Rough figures, taken from calculations and perturbed at random

approximate HSE06 gives C on O's site next to interstitial H in alpha-quartz SiO2 (P3221) a pair binding energy for (C_O–H_i)⁺ from C_O⁰ + H_i⁺ (positive if bound) of 1.25 eV.